Surrogate-model predictions

| Formula | Theory | Remark | Result |
|---|---|---|---|
| Nb5Te4 (100) on Sb (0001) | ML-r2SCAN+rVV10 | - | work of separation (WoS) 0.2 J/m² |
| VTc (110) on XeF2 (101) | ML-r2SCAN+rVV10 | this method failed a lab check: work of separation | work of separation (WoS) 3.42 J/m² |
| Fd-3m HfW2(111) on Pm-3m SrMg(111) | ML-r2SCAN+rVV10 | - | work of separation (WoS) 2.8 J/m² |
| Nb5Si3 (100) on Nb2Se3 (10-1) | ML-r2SCAN+rVV10 | - | work of separation (WoS) 1.89 J/m² |
| ScGe (001) on V2B3 (111) | ML-r2SCAN+rVV10 | - | work of separation (WoS) 2.52 J/m² |
| Ba3SnO (110) on tetragonal YSi2 (001) | ML-r2SCAN+rVV10 | - | work of separation (WoS) 1.05 J/m² |
| Co2FeAl (110) on NaI (110) | ML-r2SCAN+rVV10 | this method failed a lab check: work of separation | work of separation (WoS) 0.58 J/m² |
| FeAl6 (100) on ZnSe2 (110) | ML-r2SCAN+rVV10 | this method failed a lab check: work of separation | work of separation (WoS) 2.03 J/m² |
| ScGe (001) on Nb2O5 (100) | ML-r2SCAN+rVV10 | this method failed a lab check: work of separation | work of separation (WoS) 1.71 J/m² |
| Pm-3m FeCo(110) on Pnna BiTaO4(010) | ML-r2SCAN+rVV10 | this method failed a lab check: work of separation | work of separation (WoS) 0.6 J/m² |
| Li (100) on MgS (100) | ML-r2SCAN+rVV10 | this method failed a lab check: work of separation | work of separation (WoS) 0.58 J/m² |
| Sc3InN (110) on ZnCl2 (010) | ML-r2SCAN+rVV10 | this method failed a lab check: work of separation | work of separation (WoS) 1.83 J/m² |
| Zr3GeO8 (103) on Pr2O2S (01-11) | ML-r2SCAN+rVV10 | - | work of separation (WoS) 1.47 J/m² |
| Ce(001) on ZrSiO4(100) (zircon structure) | ML-r2SCAN+rVV10 | this method failed a lab check: a work of adhesion's change between two substrates | interfacial cleavage energy 1.74 J/m² |
| Nb (110) on KLaO2 (0001) | ML-r2SCAN+rVV10 | this method failed a lab check: work of separation | work of separation (WoS) 0.36 J/m² |
| Fm-3m Ir(100) on Fd-3m LiZn(100) | ML-r2SCAN+rVV10 | - | work of separation (WoS) 4.17 J/m² |